| Compound | Method | Valence offset (film less substrate) [eV] |
|---|---|---|
| film of MgF$_2$ (101) (P4$_2$/mnm) on SnTe (110) (Fm$\bar{3}$m) | ML-r2SCAN+rVV10 with HSE06 band edges | -6.3 |
| film of AlP (111)A (F$\bar{4}$3m) on PbTe (100) (Fm$\bar{3}$m) | ML-r2SCAN+rVV10 with HSE06 band edges | -0.6 |
| P63mc CdS(0001)B on R-3m TlSbTe2(0001) | ML-r2SCAN+rVV10 with HSE06 band edges | -1.5 |
| P-3m1 CaI2(0001) on C2/c Nb2O5(100) | ML-r2SCAN+rVV10 with HSE06 band edges | 1.9 |
| film of CsCl (110) (Pm$\bar{3}$m) on Y$_6$WO$_{12}$ (10$\bar{1}$1) (R$\bar{3}$), fit 2 | ML-r2SCAN+rVV10 with HSE06 band edges | -0.7 |
| P21/c LaTaO4(100) on P21/c TaON(100), fit 2 | ML-r2SCAN+rVV10 with HSE06 band edges | -0.7 |
| film of La$_2$O$_3$ (0001) (P$\bar{3}$m1) on Sr$_3$Ti$_2$O$_7$ (001) (I4/mmm) | ML-r2SCAN+rVV10 with HSE06 band edges | -0.2 |
| film of BaMg$_2$Sb$_2$ (10$\bar{1}$1) (P$\bar{3}$m1) on Ba$_3$P$_2$O$_8$ (0001) (R$\bar{3}$m) | ML-r2SCAN+rVV10 with HSE06 band edges | 3.9 |
| film of Sr$_2$ZnN$_2$ (110) (I4/mmm) on MgAl$_2$C$_2$ (0001) (P$\bar{3}$m1) | ML-r2SCAN+rVV10 with HSE06 band edges | -1.1 |
| film of GeS (100) (Pnma) on BaSnO$_3$ (100) (Pm$\bar{3}$m) | ML-r2SCAN+rVV10 with HSE06 band edges | 2.3 |
| film of Mg$_2$Si (110) (Fm$\bar{3}$m) on CaF$_2$ (110) (Fm$\bar{3}$m) | ML-r2SCAN+rVV10 with HSE06 band edges | 7.0 |
| film of MgS (100) (Fm$\bar{3}$m) on ZrSiO$_4$ (112) (I4$_1$/a) | ML-r2SCAN+rVV10 with HSE06 band edges | 2.2 |